Estimates from a network trained on simulations for real and hypothetical materials (not calculations).

* Li6Ag6Bi3S12O2 [Pc]: ML-HSE06 predicted band gap 0.0 eV
* β-Al0.25In0.5Sc1.25O3/β-AlIn0.25Ga0.75O3 heterojunction, pseudomorphic on β-In0.5Ga1.5O3(001): an ML model of a dielectric-dependent hybrid + SOC (remark: this method failed a lab check) valence band step from β-AlIn0.25Ga0.75O3 to β-Al0.25In0.5Sc1.25O3 0.1 eV
* Y3Sb5O12 [I213], O_Y + Y_O antisite pair, charge: 0: ML-r2SCAN formation energy of a close antisite pair 7.2 eV
* WIr3/6H-SiC(000-1) Schottky contact: ML-r2SCAN specific interface energy γi 1.1 J/m²
* Cs3GaSb2 [Ibam], (010) surface: ML-r2SCAN+rVV10 ionization energy 2.0 eV
* Pd, isolated In impurity: ML-r2SCAN heat of solution with respect to the pure elemental solute -2.0 eV
* GaSiAsSe [P-3m1], Ga and As on each other's sites, charge: 0: ML-r2SCAN formation energy of a close antisite pair 2.0 eV
* Ba2SiTe2S2 [P21/m], (001) surface, from the bulk band edges: ML-HSE06 ionization energy 3.9 eV